Values estimated by a neural network for real and hypothetical materials (not first-principles results):

junction between Si0.4375Ge0.5Sn0.0625 and Si0.6875Ge0.1875Sn0.125, (001) orientation, at the in-plane lattice constant of Ge
functional: ML-HSE06 + SOC
remark: this method failed a lab check
electron barrier from Si0.4375Ge0.5Sn0.0625 into Si0.6875Ge0.1875Sn0.125: -0.16 eV

ClCsO6Ru in P1
functional: ML-DFT (PBEsol)
estimated energy gap: 0.41 eV

RuB2/c-BN (001) contact
functional: ML-r2SCAN with HSE06 band edges
remark: this method failed a lab check
n-type Schottky barrier: 3.00 eV

ZrO2 covered by crystalline AlOs, interfacial oxygen 7 nm⁻²
functional: ML-DFT (r2SCAN)
remark: a learned potential made the glass
unrelaxed interfacial separation energy per unit area: 3.23 J/m²